Learned estimates of DFT results for known or invented materials:

## Y2ScZr (Amm2)
ML-r2SCAN results
bulk modulus B0: 50.8 GPa

## monoclinic CrN2Se2 (C2/m, No. 12)
ML-r2SCAN+rVV10 results
bulk modulus B0: 20.0 GPa

## rhombohedral LaY2MgCu17Si2 (R3m, No. 160)
ML-r2SCAN results
bulk modulus B0: 120 GPa

## hexagonal LiTi3O2 (P63/mmc, No. 194)
ML-r2SCAN results
bulk modulus B0: 133 GPa